Every entry in this file is a machine-learned estimate of what the listed functional would return, not a calculated or measured result. Some random noise has been added.

For Sn at a site normally held by Si at the interface of Si(100) with an overlayer of WGe2 (MoSi2 type) (remark: an idealized interface), the estimated r2SCAN solute segregation energy (energy with the dopant at its preferred interface site less that with it in the semiconductor) is about -0.3 eV.
Within estimated r2SCAN, the best-site segregation energy for an interstitial Li atom located at the Si(100)/RuZn3 boundary (remark: an idealized interface) comes to -0.80 eV.
The estimated r2SCAN prediction for the interfacial segregation energy (energy at the preferred interface site, taking the semiconductor interior as zero) of C at an interstitial site in the interfacial region of amorphous HfSiO4/Si(100) (remark: an idealized interface; a learned potential made the glass) is -1.32 eV.
Estimated r2SCAN predicts the energy of segregation (dopant at the optimal interface site minus dopant in the semiconductor) for Mg at a site normally held by Si at the plane of contact between Zr6FeAl2 and Si(100) (remark: an idealized interface) to be -2.9 eV.
The estimated r2SCAN value of the bulk-to-interface segregation energy for Pd at an interstitial site at the interface of Ge(100) with an overlayer of Hf5Si3 (Mn5Si3 type) (remark: an idealized interface) is -2.1 eV.
